Calculated results with some random noise added

- ferroelectric orthorhombic HfO2, Zr–C complex (Zr_Hf–C_O): approximate DFT-HSE06 E_bind (positive if bound) for E_F at the CBM 0.19 eV